Task: estimate the ML-r2SCAN with HSE06 band edges result for a vanadium-for-P substitution in PF3 (R-3c, No. 167) (in the growth that favours it most) (remark: further charges may be stable).
Answer: formation energy (EF = Eg/2) 1.4 eV

Q: What does ML-r2SCAN give for the V16Mg6La21N8 (10-11) surface (P-3m1, No. 164)?
A: The E_surf is 1.0 J m-2.